Task: estimate the ML-r²SCAN+rVV10 result for Cd3BeSe4 (P-43m, cubic).
Answer: mean linear thermal expansion at 300 K 6 ppm/K

Q: What does ML-MS2 give for Sc3AuS (Fdd2, orthorhombic)?
A: The predicted band gap is 0.0 eV.

Task: estimate the ML-DFT (r2SCAN) result for In and Zn on each other's sites in Ir5ZnIn2B2 (P4/mbm) (charge: 0).
Answer: energy to exchange two nearby atoms 0.2 eV

Task: estimate the ML-HSE06 + SOC result for the junction between In0.25Al0.75As0.9375P0.0625 and In0.625Al0.3125Ga0.0625As, coherently strained to (110)-oriented In0.5625Ga0.4375P (remark: this method failed a lab check).
Answer: hole barrier from the first layer into the second -0.4 eV

Q: What does an ML model of the study of adsorption in HSE06+D4 (starting from r²SCAN+rVV10's structures) give for the (111) surface of Ni4CuZn3 (Im-3m, cubic)?
A: The adsorption energy of O by HSE06+D4 is 0.2 eV.

Task: estimate the ML-DFT (r2SCAN) result for Cs2Ta4O11 (Imma, orthorhombic).
Answer: energy of formation -3.0 eV/atom

Q: What does ML-r²SCAN+rVV10 give for La2Ga33Bi29O5 (Pm, monoclinic)?
A: The shear modulus is 21 GPa.

Q: What does ML-r²SCAN+rVV10 give for CaMgSnTe3 (Pc) (remark: without LO-TO splitting)?
A: The top optical phonon is 259 cm-1.

Task: estimate the ML-r²SCAN+rVV10 with HSE06 band edges result for N on O's site in In2MoO4(TeO3)2 (P21/c) (in the growth that favours it most) (remark: further charges may be stable).
Answer: formation energy with Fermi level in mid gap 3.2 eV

Q: What does ML-hybrid DFT (HSE06) give for amorphous Si65Sc35 oxide (remark: a learned potential made the glass)?
A: The predicted gap with tail states is 5.6 eV.

Q: What does ML-r²SCAN with hybrid band edges give for the GaN–Al0.9Zr0.1O1.33P0.15 interface (remark: a learned potential made the glass; this method failed a lab check)?
A: The electron barrier is 2.7 eV.

Q: What does ML-r²SCAN+rVV10 give for Al0.48Na0.46Si0.06O1.07 glass (remark: a learned potential made the glass)?
A: The formation energy is -2.8 eV/atom.

Task: estimate the ML-DFT (r2SCAN) result for the (10-4) surface of δ-strontium metasilicate (from the bulk band edges).
Answer: ionization energy 6.4 eV

Task: estimate the ML-HSE06 + SOC result for the junction between Cd0.0625Mg0.9375S0.5625Se0.125Te0.3125 and ZnSeTe (Te content 31.25%), coherently strained to (110)-oriented GaAs0.8125Sb0.1875 (remark: this method failed a lab check).
Answer: hole barrier from the first layer into the second -0.5 eV

Task: estimate the ML-r²SCAN+rVV10 result for the Mo(110)/rutile-structured OsO2(110) interface (remark: this method failed a lab check).
Answer: work of separation 3.9 J/m²

Task: estimate the ML-DFT (r2SCAN) result for Sc4Gd2PtSn (R-3m).
Answer: energy of formation -0.6 eV/atom

Task: estimate the ML-r²SCAN+D3 result for Te0.41Ge0.2Si0.2Se0.19 glass (remark: a learned potential made the glass).
Answer: predicted gap without tail states 1.3 eV

Q: What does ML-DFT (r2SCAN) give for Ca10Ni14Ge3PdS7 (P6_3/mmc, hexagonal)?
A: The bulk modulus is 90 GPa.

Q: What does ML-DFT (r2SCAN) give for the interface between IrNb and HfO2 (remark: a learned potential made the glass)?
A: The unrelaxed work of separation is 3.3 J/m².

Q: What does ML-DFT (r2SCAN) give for Cd3Mn2Rh4 (P-1, triclinic)?
A: The predicted band gap is 0.0 eV.

Task: estimate the ML-r²SCAN+rVV10 with HSE06 band edges result for O on Cd's site in CdMg3O4 (P-43m) (in the growth that favours it most) (remark: further charges may be stable).
Answer: formation energy with Fermi level in mid gap 4.4 eV

Q: What does ML-hybrid DFT (HSE06) give for C12H13Hg3N4O (C2/c, monoclinic)?
A: The predicted band gap is 3.4 eV.

Task: estimate the ML-HSE06 + SOC result for the junction between GaSb and In0.125Al0.75Ga0.125As0.1875Sb0.8125, coherently strained to (001)-oriented In0.75Al0.25As (remark: this method failed a lab check).
Answer: electron barrier from the first layer into the second 0.2 eV

Task: estimate the ML-r²SCAN+rVV10 result for Wadsley–Roth Nb9VO25.
Answer: hole mass 5 m_e

Q: What does ML-DFT (r2SCAN) give for the (101) surface of ScZrAuZn (P4mm, tetragonal)?
A: The work function is 3.6 eV.

Task: estimate the ML-DFT (r2SCAN) result for the (110) surface of Mg16Zr16PN31 (Fmm2, orthorhombic).
Answer: surface energy 1.4 J/m2

Task: estimate the ML-DFT (r2SCAN) result for Cu2AgSn2Pd2Rh (P4mm).
Answer: plasma frequency 5.8 eV

Task: estimate the ML-DFT (r2SCAN) result for Sr10Eu8HfSi9 (Pm-3m, cubic).
Answer: energy of formation -0.4 eV/atom

Task: estimate the ML-r²SCAN+U result for ordered CoSn0.9375Si0.0625O3 (R3, rhombohedral).
Answer: shear modulus 71 GPa

Task: estimate the ML-DFT (r2SCAN) result for the interface between CuSi and ZrO2 (remark: a learned potential made the glass).
Answer: unrelaxed work of separation 1.4 J/m²

Q: What does ML-hybrid DFT (HSE06) give for a Cd vacancy (VCd) in cadmium zirconate (CdZrO3) (R-3, rhombohedral) (remark: further charges may be stable)?
A: The transition level above valence band (+1/0) is 1.0 eV.

Q: What does ML-DFT (r2SCAN) give for a neutral Co vacancy in HfCo5 (F-43m) (Co-rich)?
A: The defect formation energy is 1.5 eV.